{"formula": "Pt6Bi4O19", "sg": "P6_222", "xc": "ML-r2SCAN", "plasma frequency [eV]": 0.90}
{"formula": "Au5Ta2Mg4Hf", "sg": "P4/mmm", "xc": "ML-r2SCAN", "plasma frequency [eV]": 5.44}
{"formula": "AuRh24Pt12Tc9Ca2", "sg": "P4/mmm", "xc": "ML-r2SCAN", "plasma frequency [eV]": 4.27}
{"formula": "V5NiPt4", "sg": "P4/mmm", "xc": "ML-r2SCAN", "plasma frequency [eV]": 4.05}
{"formula": "MgTi", "sg": "Pmma", "xc": "ML-r2SCAN", "plasma frequency [eV]": 2.44}
{"formula": "YAg3Pd12", "sg": "P4/mmm", "xc": "ML-r2SCAN", "plasma frequency [eV]": 4.33}
{"formula": "SrZr2Pd3", "sg": "P4/mmm", "xc": "ML-r2SCAN", "plasma frequency [eV]": 4.03}
{"formula": "SrPd13", "sg": "Fm-3c", "xc": "ML-r2SCAN", "plasma frequency [eV]": 3.74}
{"formula": "CuHf14Sb9N", "sg": "C2/m", "xc": "ML-r2SCAN", "plasma frequency [eV]": 2.25}
{"formula": "Sc4H7", "sg": "P-43m", "xc": "ML-r2SCAN", "plasma frequency [eV]": 3.08}
{"formula": "NaFe3O", "sg": "Pm-3m", "xc": "ML-r2SCAN", "plasma frequency [eV]": 3.18}
{"formula": "Sn6NiAg4F", "sg": "F-43m", "xc": "ML-r²SCAN+U+rVV10", "plasma frequency [eV]": 4.57}